Neural-network predictions for known or invented materials (not calculations):

With ML-r²SCAN+rVV10 with HSE06 band edges, we obtain for Fm-3m GeTe(100) on I-42d AgAlS2(101) a hole barrier from GeTe into AgAlS2 of 1.74 eV.
With ML-r²SCAN+rVV10 with HSE06 band edges, we obtain for tetragonal Ga2AsP(100) [zincblende (110)]/rhombohedral Al2O3(11-23), coincidence cell 2 a hole barrier from Ga2AsP into Al2O3 of 3.32 eV.